Surrogate-model predictions

Within surrogate HSE06, Y on Ga's site next to interstitial Cu in wurtzite GaN (P63mc) is found to have an E<sub>b</sub> (Y<sub>Ga</sub> (q = 0) + Cu<sub>i</sub> (q = +1) → (Y<sub>Ga</sub>–Cu<sub>i</sub>) (q = +1), energy released on pairing) of 0.28 eV. The W<sub>Zr</sub>-Si<sub>O</sub> associate in m-zirconium(IV) oxide was studied in ML-predicted HSE06, where its E<sub>b</sub> (neutral pair from neutral constituents, energy released on pairing) equals 2.52 eV.